{"formula": "ZnInAlO4", "sg": "P-3c1", "case": "(0001) surface", "xc": "ML-r2SCAN", "ionisation energy [eV]": 6.31}
{"formula": "(101) Mn2MgGeO4 surface", "sg": "No. 121", "case": "from the bulk band edges", "xc": "ML-r2SCAN", "ionisation energy [eV]": 4.30}
{"formula": "Na3TbTe2HI", "sg": "No. 2", "xc": "ML-r2SCAN", "ΔHf [eV/atom]": -1.23}
{"formula": "bilayer FeTe", "xc": "ML-r2SCAN+rVV10", "remark": "this method failed a lab check", "ideal work of separation [J m⁻²]": 0.324}
{"formula": "Ra5ThAu2Hg2 intermetallic", "sg": "No. 123", "xc": "ML-r2SCAN", "ΔHf [eV/atom]": -0.42}
{"formula": "magnesium manganese fluoride (MgMnF4)", "sg": "No. 8", "xc": "ML-HSE06", "ion-clamped dielectric constant": 2.05}
{"formula": "Cs(110) on a TaB(001) substrate, coincidence cell 3", "xc": "ML-r2SCAN+rVV10", "remark": "this method failed a lab check", "work of separation W_sep [J m⁻²]": 0.88}
{"formula": "interface of LaScO3 with CaHfxSn1−xO3 (x = 0.5) (substrate: KTaO3(001))", "xc": "an ML model of a dielectric-dependent hybrid + spin-orbit coupling", "remark": "this method failed a lab check", "hole barrier from LaScO3 into CaHf0.5Sn0.5O3 [eV]": 0.72}
{"formula": "OsGa72Sn23", "sg": "P-6m2", "xc": "ML-r2SCAN", "ΔHf [eV/atom]": 0.08}
{"formula": "R-3m NaRhO2(0001) on P63mc GaN(11-20)", "xc": "ML-r2SCAN+rVV10", "remark": "this method failed a lab check", "work of separation W_sep [J m⁻²]": 0.79}
{"formula": "Ca3Cr6Fe9Ge6N", "sg": "No. 115", "xc": "ML-r2SCAN", "ΔHf [eV/atom]": -0.18}
{"formula": "SrO (strontium oxide)", "sg": "No. 225", "case": "iron incorporated on the strontium sublattice", "xc": "ML-HSE06", "remark": "further charges may be stable", "transition level ε(+1/0) measured from the VBM [eV]": 2.20}
{"formula": "interface of β-Al0.25In0.5Ga1.25O3 with β-Ga2O3 (substrate: β-Al1.25In0.25Ga0.5O3(001))", "xc": "an ML model of a dielectric-dependent hybrid + spin-orbit coupling", "remark": "this method failed a lab check", "electron barrier from β-Al0.25In0.5Ga1.25O3 into β-Ga2O3 [eV]": 0.25}
{"formula": "amorphous SiO2–HfO2 dielectric stack incorporating a layer of Sr–Dy–O with cation fractions of 75% Sr and 25% Dy", "xc": "ML-r2SCAN", "remark": "a learned potential made the glass; this method failed a lab check; the HfO2 is largely crystalline", "threshold voltage shift [V]": -1.004}
{"formula": "amorphous P-doped Al2O3 (12 cation % P)", "xc": "ML-r2SCAN with HSE06's shift", "remark": "a learned potential made the glass; this method failed a lab check", "predicted Tauc-plot optical bandgap [eV]": 5.91}
{"formula": "graphite/ML MoSSe (Se side down) contact", "xc": "ML-r2SCAN+rVV10 with HSE06 band edges", "remark": "this method failed a lab check", "Ec − EF at the interface [eV]": 0.88}